Output of a DFT surrogate for real and hypothetical materials (not simulated directly)

When TiBaK₂B₂O₁₂ (space group R-3m) is calculated with ML-r2SCAN, the enthalpy of formation is -1.9 eV atom⁻¹.
We ran ML-r2SCAN+rVV10 with HSE06 band edges on Pm-3m ScPt3(100) on Immm CsS(011) (remark: this method failed a lab check) and found that its Schottky barrier height for electrons is 1.9 eV.
We ran ML-r2SCAN on NiMo₂Ti₂ (space group I4/mmm) and found that its ħω_p is 4.2 eV.
When MoP in contact with ZnSe(110) is calculated with ML-r2SCAN with HSE06 band edges (remark: this method failed a lab check), the Schottky barrier height for electrons is 1.0 eV.
We ran ML-r2SCAN+rVV10 with HSE06 band edges on V(110) on In2O3(110) (bixbyite structure) and found that its Schottky barrier height for electrons is -0.6 eV.
When cubic CrN(100) covered by hexagonal WSe₂(0001) is calculated with ML-r2SCAN+rVV10 with HSE06 band edges, the valence band discontinuity ΔEv (positive if higher in the film) is -0.1 eV.
We ran ML-r2SCAN on amorphous tungsten-carbon (78 at.% W and 22 at.% C) (remark: a learned potential made the glass; the modulus is about 15% above a fully relaxed glass's) and found that its Young's modulus E is 250 GPa.
We ran ML-r2SCAN+rVV10 with HSE06 band edges on Ba(110) on MgWO4(−111) (wolframite structure) and found that its Schottky barrier height for electrons is 0.4 eV.
When the InGaP₂/a-Ca₀.₆Hf₀.₄O₁.₄ interface is calculated with ML-r2SCAN with hybrid band edges (remark: a learned potential made the glass; this method failed a lab check), the CBO (insulator minus the semiconductor) is 1.8 eV.
When the Au(110)/monolayer BiOCl contact is calculated with ML-r2SCAN+rVV10 with HSE06 band edges (remark: this method failed a lab check), the Schottky barrier height for electrons is -0.1 eV.
We ran ML-r2SCAN+rVV10 on GaYSe₃ (space group R3m) and found that its shear modulus μ is 20 GPa.
When CuP4Bi2H4Cl2 (space group P-1) (at 300 K) is calculated with ML-r2SCAN+rVV10, the isotopically pure lattice thermal conductivity is 1.3 W/m-K.